- Cr₃Si(100) (Pm3̄n) on MgSc₂S₄(100) (Fd3̄m): ML-r²SCAN+rVV10 (remark: this method failed a lab check) ideal work of separation 2.00 J/m2
- WO₃(001) (P4/nmm) on ZnTe(100) (F4̄3m): ML-r²SCAN+rVV10 (remark: this method failed a lab check) ideal work of separation 0.46 J/m2
- NbAs(001) (I4₁md) on YPtBi(110) (F4̄3m): ML-r²SCAN+rVV10 (remark: this method failed a lab check) ideal work of separation 2.94 J/m2
- Nb₄AlC₃(0001) (P6₃/mmc) on BaTiO₃(210) (P4mm): ML-r²SCAN+rVV10 (remark: this method failed a lab check) ideal work of separation 2.13 J/m2
- I-42d CuGaSe2(101) on Fm-3m Co2MnGa(110): ML-r²SCAN+rVV10 (remark: this method failed a lab check) ideal work of separation 1.83 J/m2
- TiRe(100) (Pm3̄m) on CeO₂(110) (Fm3̄m): ML-r²SCAN+rVV10 (remark: this method failed a lab check) ideal work of separation 3.10 J/m2
- MgTa₂O₆(101) (P4₂/mnm) on Rb₂O(111) (Fm3̄m), fit 3: ML-r²SCAN+rVV10 (remark: this method failed a lab check) ideal work of separation 0.60 J/m2
- MoP(101̄1) (P6̄m2) on BAs(110) (F4̄3m), fit 2: ML-r²SCAN+rVV10 (remark: this method failed a lab check) ideal work of separation 2.28 J/m2